Surrogate-model predictions (not simulated directly):

Sb(0001)/Cu₂O(111) (cuprite structure) was studied in ML-r2SCAN+rVV10 with HSE06 band edges, where its electron barrier equals 1.01 eV.
Within ML-HSE06, the (10-14) surface of CoZrF6 [R-3m] (from the bulk band edges) is found to have an ionization potential of 8.63 eV.
Within ML-r2SCAN+rVV10 with HSE06 band edges, a Ho_Cd center in CdTe [#186] (remark: further charges may be stable; 4f levels left out) is found to have a transition level above valence band (0/-1) of 1.83 eV.
Within ML-r2SCAN, the (10-13) surface of Ba2Ru2Ge2N [P-3m1] is found to have a work function of 2.90 eV.
a Mo₂Nb₂BaCs₃O₁₂(210) slab [#43] was studied in ML-PBEsol, where its surface energy equals 0.85 J/m².
ZnSiP [#8] was studied in ML-PBEsol, where its resistivity at 300 K equals 50 μΩ cm.
amorphous magnesium-arsenic-antimony-selenium (10 at.% Mg, 50 at.% As, 19 at.% Sb and 21 at.% Se) was studied in ML-r2SCAN with HSE06's shift (remark: a learned potential made the glass; this method failed a lab check), where its estimated Tauc gap equals 0.83 eV.
amorphous gallium-tellurium-selenium (18 at.% Ga, 55 at.% Te and 27 at.% Se) was studied in ML-r2SCAN+rVV10 (remark: a learned potential made the glass), where its density equals 5.29 g/cm³.
the junction between In₀.₆₈₇₅Ga₀.₃₁₂₅As₀.₆₈₇₅Sb₀.₃₁₂₅ and InAs₀.₇₅Sb₀.₂₅, coherently strained to (001)-oriented InAs was studied in ML-HSE06 + spin-orbit coupling (remark: this method failed a lab check), where its hole barrier from the first layer into the second equals -0.01 eV.
Within ML-r2SCAN, a Ga₈Pt₃Tm₃(110) slab [#71] is found to have a surface energy of 1.33 J/m².
NiMgGd₂O₆ [#14] was studied in ML-DD-r2SCANH with spin-orbit coupling, where its estimated band gap equals 3.37 eV.
GaAuTe₂ [#121] was studied in ML-r2SCAN, where its mean electron mass equals 0.258 electron masses.